{"compound": "InAs/Ga0.8125In0.1875As heterojunction on In0.1875Al0.8125As(001)", "method": "ML-HSE06 + SOC", "remark": "this method failed a lab check", "hole barrier from the first layer into the second [eV]": 0.25}
{"compound": "GaAs/Hg0.125Cd0.375Mg0.5S heterojunction on GaSb(110)", "method": "ML-HSE06 + SOC", "remark": "this method failed a lab check", "hole barrier from the first layer into the second [eV]": 1.64}
{"compound": "In0.375Ga0.625As/In0.5625Al0.4375As on InP(001)", "method": "ML-HSE06 + SOC", "remark": "this method failed a lab check", "hole barrier from the first layer into the second [eV]": 0.28}
{"compound": "Ga0.625In0.375P/GaP0.1875As0.8125 heterojunction on GaP(001)", "method": "ML-HSE06 + SOC", "remark": "this method failed a lab check", "hole barrier from the first layer into the second [eV]": -0.42}
{"compound": "Ge0.90625Si0.09375/Ge0.125Si0.875 heterojunction on Si(001)", "method": "ML-HSE06 + SOC", "remark": "this method failed a lab check", "hole barrier from the first layer into the second [eV]": 0.83}
{"compound": "AlP/In0.1875Al0.375Ga0.4375P heterojunction on GaAs(001)", "method": "ML-HSE06 + SOC", "remark": "this method failed a lab check", "hole barrier from the first layer into the second [eV]": -0.31}
{"compound": "CdSe/GaAs heterojunction on Zn0.625Cd0.375Se(001)", "method": "ML-HSE06 + SOC", "remark": "this method failed a lab check", "hole barrier from the first layer into the second [eV]": -0.77}
{"compound": "In0.3125Ga0.6875Sb/Cd0.375Mg0.625S on GaSb(001)", "method": "ML-HSE06 + SOC", "remark": "this method failed a lab check", "hole barrier from the first layer into the second [eV]": 2.31}
{"compound": "InP0.8125As0.1875/Ge heterojunction on InP(001)", "method": "ML-HSE06 + SOC", "remark": "this method failed a lab check", "hole barrier from the first layer into the second [eV]": -0.91}
{"compound": "Ga0.3125In0.6875As/Cd0.1875Mg0.8125S0.9375Te0.0625 heterojunction on In0.375Ga0.625As(001)", "method": "ML-HSE06 + SOC", "remark": "this method failed a lab check", "hole barrier from the first layer into the second [eV]": 1.65}
{"compound": "GaSb0.875As0.125/GaAs heterojunction on GaAs0.5Sb0.5(001)", "method": "ML-HSE06 + SOC", "remark": "this method failed a lab check", "hole barrier from the first layer into the second [eV]": 0.57}
{"compound": "Zn0.6875Mg0.3125O/GaN heterojunction on GaN(0001)", "method": "ML-HSE06 + SOC", "remark": "this method failed a lab check", "hole barrier from the first layer into the second [eV]": -0.20}
{"compound": "AlSb0.5625As0.4375/Si heterojunction on GaAs(110)", "method": "ML-HSE06 + SOC", "remark": "this method failed a lab check", "hole barrier from the first layer into the second [eV]": 0.40}
{"compound": "AlSb/AlSb0.875P0.125 heterojunction on AlSb(110)", "method": "ML-HSE06 + SOC", "remark": "this method failed a lab check", "hole barrier from the first layer into the second [eV]": 0.02}
{"compound": "Al0.625Ga0.375As0.8125Sb0.1875/Mg0.4375Cd0.5625S heterojunction on GaAs(110)", "method": "ML-HSE06 + SOC", "remark": "this method failed a lab check", "hole barrier from the first layer into the second [eV]": 1.97}
{"compound": "CdSe/Al0.75Ga0.25Sb on GaSb(110)", "method": "ML-HSE06 + SOC", "remark": "this method failed a lab check", "hole barrier from the first layer into the second [eV]": -1.31}
{"compound": "Cd0.625Zn0.375Se/CdTe0.6875S0.3125 heterojunction on GaAs(110)", "method": "ML-HSE06 + SOC", "remark": "this method failed a lab check", "hole barrier from the first layer into the second [eV]": -0.88}
{"compound": "In0.3125Ga0.6875P0.4375Sb0.5625/In0.875Al0.125As0.1875P0.8125 heterojunction on InP(001)", "method": "ML-HSE06 + SOC", "remark": "this method failed a lab check", "hole barrier from the first layer into the second [eV]": 0.79}
{"compound": "Ge/Ge0.40625Si0.59375 heterojunction on GaAs(110)", "method": "ML-HSE06 + SOC", "remark": "this method failed a lab check", "hole barrier from the first layer into the second [eV]": 0.38}
{"compound": "Ga0.1875Al0.8125As/In0.5625Ga0.4375As0.875P0.125 heterojunction on GaP0.6875Sb0.3125(001)", "method": "ML-HSE06 + SOC", "remark": "this method failed a lab check", "hole barrier from the first layer into the second [eV]": -0.58}
{"compound": "Ga0.1875Al0.8125As/Cd0.625Mg0.375S0.6875Se0.125Te0.1875 heterojunction on MgSe0.5Te0.5(001)", "method": "ML-HSE06 + SOC", "remark": "this method failed a lab check", "hole barrier from the first layer into the second [eV]": 0.88}
{"compound": "In0.3125Al0.6875N/AlN on Al0.6875Ga0.3125N(10−10)", "method": "ML-HSE06 + SOC", "remark": "this method failed a lab check", "hole barrier from the first layer into the second [eV]": 0.80}
{"compound": "GaAs0.5P0.5/Al0.625Ga0.375As0.4375Sb0.5625 on Al0.625Ga0.375As(001)", "method": "ML-HSE06 + SOC", "remark": "this method failed a lab check", "hole barrier from the first layer into the second [eV]": -0.59}
{"compound": "In0.5Ga0.5As0.5625Sb0.4375/Al0.5625In0.4375As heterojunction on AlSb(001)", "method": "ML-HSE06 + SOC", "remark": "this method failed a lab check", "hole barrier from the first layer into the second [eV]": 0.42}